compound, symmetry, functional, remark, result
Mn2ZrF8, C2/m, ML-r²SCAN+U, -, bulk modulus 68 GPa
Zn2Ag3RhF16, P21/c, ML-HSE06, -, estimated band gap 1.78 eV
monoclinic CsKSc3CoGe2O11, C2/c, ML-r²SCAN, -, mean electron mass 20.4 m_e
junction between InGaP (93.75% In) and In0.5625Ga0.4375As0.9375Sb0.0625 (substrate: GaP0.5Sb0.5(001)), -, ML-HSE06 + spin-orbit coupling, this method failed a lab check, electron barrier from the first layer into the second -0.32 eV